Estimates for ideal, clean interfaces

surrogate r²SCAN+rVV10 run on Pm-3m ZrRu(110)/I4/mcm TiSb2(110) finished: work per unit area to separate the interface into two free surfaces = 2.83 J m⁻²
surrogate r²SCAN+rVV10 run on Fd-3m LuIr2(100)/Pm-3n Nb3Au(111) finished: work per unit area to separate the interface into two free surfaces = 4.86 J m⁻²
surrogate r²SCAN+rVV10 run on Fm-3m ThP(100) on Fm-3m Ir(110) finished: work per unit area to separate the interface into two free surfaces = 3.85 J m⁻²
surrogate r²SCAN+rVV10 run on Fm-3m Co2FeSi(111)/R-3m NaErS2(0001) (remark: this method failed a lab check: work of separation) finished: work per unit area to separate the interface into two free surfaces = 0.94 J m⁻²
surrogate r²SCAN+rVV10 run on Fd-3m YIr2(100)/Fm-3m ScS(100) finished: work per unit area to separate the interface into two free surfaces = 2.27 J m⁻²
surrogate r²SCAN+rVV10 run on Pm-3m HoTl(111)/Fm-3m Pd(100) finished: work per unit area to separate the interface into two free surfaces = 3.94 J m⁻²
surrogate r²SCAN+rVV10 run on P4/mmm MnIr(101)/Fm-3m Ag(111) finished: work per unit area to separate the interface into two free surfaces = 2.73 J m⁻²
surrogate r²SCAN+rVV10 run on Fm-3m ScSb(100)/F-43m ZnS(110) (remark: this method failed a lab check: work of separation) finished: work per unit area to separate the interface into two free surfaces = 0.37 J m⁻²
surrogate r²SCAN+rVV10 run on Pm-3m Cu3Au(100)/I-43d Bi4Ge3O12(100) (remark: this method failed a lab check: work of separation) finished: work per unit area to separate the interface into two free surfaces = 1.36 J m⁻²
surrogate r²SCAN+rVV10 run on Ni(001)/Mo-terminated Mo2B(001) stack (remark: this method has passed no lab check, and failed one on pairs that react) finished: reversible work per unit area to separate the interface into two free surfaces = 4.84 J m⁻²
surrogate r²SCAN+rVV10 run on Pm-3m ScAl3(110)/I4/mcm Mo2B(001) finished: work per unit area to separate the interface into two free surfaces = 3.75 J m⁻²
surrogate r²SCAN+rVV10 run on P63/mmc Ru(0001)/Pm-3m Cu3Au(100) finished: work per unit area to separate the interface into two free surfaces = 4.07 J m⁻²
surrogate r²SCAN+rVV10 run on Pm-3m FeNi3(100)/P63/mmc Er(0001) finished: work per unit area to separate the interface into two free surfaces = 4.03 J m⁻²
surrogate r²SCAN+rVV10 run on Pnma Ir2Si(100)/I4/mmm NbPd3(101) finished: work per unit area to separate the interface into two free surfaces = 5.63 J m⁻²
surrogate r²SCAN+rVV10 run on Pm-3m HfRu(100)/P4/nmm PrOI(001) (remark: this method failed a lab check: work of separation) finished: work per unit area to separate the interface into two free surfaces = 0.68 J m⁻²
surrogate r²SCAN+rVV10 run on R3m MoS2(0001)/Ibam Ba2ZnAs2(010) finished: work per unit area to separate the interface into two free surfaces = 0.52 J m⁻²